Approximate values from a learned model for real and hypothetical materials (not first-principles results)

AgGaTe<sub>2</sub>(101)/cubic SrZrO<sub>3</sub>(110) was studied in ML-r2SCAN+rVV10 with HSE06 band edges, where its valence band offset (AgGaTe<sub>2</sub> relative to SrZrO<sub>3</sub>) equals 2.61 eV.
rhombohedral cesium potassium tin phosphide (CsKSn<sub>2</sub>P<sub>4</sub>) (space group R32, no. 155) was studied in ML-vdW-DF-cx, where its estimated band gap equals 1.12 eV.
P diffusion via vacancies in orthorhombic LiV(HPO<sub>4</sub>)<sub>2</sub> (space group P2<sub>1</sub>2<sub>1</sub>2, no. 18) (ion charge: 2, path: the easiest) was studied in ML-r2SCAN+U on a learned potential's paths, where its migration barrier equals 1.93 eV.
Y6V3Sn2Te7 (space group Pmma) was studied in ML-DFT (r2SCAN), where its bulk modulus K equals 60 GPa.
The (103) surface plane of tetragonal lanthanum silver oxide (La<sub>4</sub>Ag<sub>2</sub>O) (space group I4/mmm, no. 139) was studied in ML-r2SCAN+rVV10, where its work function φ equals 2.85 eV.
Within ML-RPBE, the (011) surface of Sr2AuGaP (space group P21/m) is found to have a RPBE adsorption energy of Cl of -2.25 eV.
Within ML-r2SCAN+U, monoclinic rubidium indium copper telluride (Rb<sub>2</sub>InCu<sub>3</sub>Te<sub>4</sub>) (space group Pm, no. 6) is found to have a shear modulus of elasticity of 13.9 GPa.
Within ML-r2SCAN+rVV10, the (101) surface of Bi24HfSb7P48 (space group P1) is found to have a surface energy per unit area of 0.44 J m-2.